Q: What does ML-r2SCAN with HSE06 band edges give for substitutional Cl on the O site in O4PtTi (space group Pnma) (remark: further charges may be stable)?
A: The (1+/0) donor level above the valence band is 2.01 eV.

Task: estimate the ML-r2SCAN result for a (001)-oriented surface of CrPt2Te4 (space group Imma).
Answer: surface energy γ 0.35 J m-2

Q: What does ML-r2SCAN give for C7H7Br2N (space group P21/c)?
A: The bulk modulus K is 10.0 GPa.

Task: estimate the ML-GW (G₀W₀@r2SCAN) result for KY(SeO4)2 (space group I-4).
Answer: predicted bandgap 6.77 eV

Q: What does ML-r2SCAN+rVV10 with HSE06 band edges give for Cmc21 SrBi2Ta2O9(100) on F-43m InP(100)?
A: The valence band offset Ev(SrBi2Ta2O9) − Ev(InP) is -2.20 eV.

Q: What does ML-r2SCAN+rVV10 with HSE06 band edges give for CoSi (100) on a CaZrO3 (010) substrate (remark: this method failed a lab check)?
A: The n-type Schottky barrier is 2.10 eV.

Task: estimate the ML-r2SCAN result for BaMg2O8P2 (space group I41/acd).
Answer: static εr 8.5

Task: estimate the ML-r2SCAN+rVV10 with HSE06 band edges result for a SrMg2Sb2 (0001)/AgAuF4 (112) junction.
Answer: valence band offset Ev(SrMg2Sb2) − Ev(AgAuF4) 1.55 eV